Estimates, from a fitted model

Columns: ML-estimated Debye temperature θ_D [K]; ML-estimated volume per atom V₀ [Å³]
ZrPt2: 250 17.0
NdScTe (space group P4/nmm): 230 27
EuSi12Rh4: 430 15.4
Rb3Ga3As4: 220 29
CaSb2Ni2: 250 19.7
GdLuIn2Cu4: 260 17.8
Rh2Ru4O: 440 13.1
Fe1.9Rh0.1: 440 12.1
Tm0.96Dy0.04In: 190 26
Ru3Tm2 (space group No. 220): 270 17.7
Sb14Pd3: 200 26
EuIn4Pt: 190 24
Ca2CeTiO6: 520 12.9
CsCeSnS4: 190 30
Li2ZnGaCl7: 210 24
PrZr4Sb12: 270 25
CuCo3: 420 11.2
Ta5EuHo5Ga3: 220 23
La3Pd20P6: 240 16.1
Ca3HfTiAl6Au: 350 21
O2AuRh: 290 12.7
GdK6O8: 290 18.2
Pt0.5Co0.5Sb2S4: 230 22
ScTeSb: 270 25